Formula	Symmetry	Case	Theory	Result
In2SbP	I-42d	-	ML-r2SCAN+rVV10	density 5.33 g/cm³
Sc2Ag6Sn3	Pmmm	-	ML-r2SCAN meta-GGA	interband ε2 (1 eV) 37.1
C13H13O5PSb	P-1	-	ML-HSE06 hybrid DFT	estimated least direct gap 4.02 eV
Ca3Mg5Ta3P16N37	C2/m	-	ML-r2SCAN meta-GGA	estimated least direct gap slope with log volume -0.89 eV
Zn2WO5	C2	T/K = 300	ML-r2SCAN meta-GGA	lattice thermal conductivity in 100 nm grains 2.03 W/(m K)
Hg4Ir2O7	Pnma	-	ML-r2SCAN meta-GGA	electron mass (along c) 0.95 m_e
TiNb2CoSO7	C2	-	ML-r2SCAN+U	estimated gap slope with log volume 1.23 eV
Rb2CuVTe4	Fddd	-	ML-r2SCAN+rVV10	estimated least direct gap 0.81 eV